## 1L-h-BN in contact with TaC(100)
ML-r2SCAN+rVV10 results
unrelaxed work of adhesion: 0.42 J/m2